Machine-learning estimates, not calculations

Within surrogate r2SCAN+rVV10, B2 PrMg (110) deposited on orthorhombic Ru<sub>4</sub>Si<sub>3</sub> (001) is found to have a work of separation W<sub>sep</sub> of 3.3 J/m^2. Within surrogate r2SCAN+rVV10, hexagonal PtSb (10-10) deposited on rhombohedral PdCoO<sub>2</sub> (01-12) is found to have a work of separation W<sub>sep</sub> of 1.08 J/m^2. hexagonal CdS (11-20) deposited on tetragonal CuInSe<sub>2</sub> (110) was studied in surrogate r2SCAN+rVV10, where its work of separation W<sub>sep</sub> equals 0.42 J/m^2. Within surrogate r2SCAN+rVV10, Pb(001) on Sr-ended SrZrO3(101) (orthorhombic perovskite structure) (remark: this method failed a lab check: a work of adhesion's change between two substrates) is found to have a work of separation W<sub>sep</sub> of 0.6 J/m^2.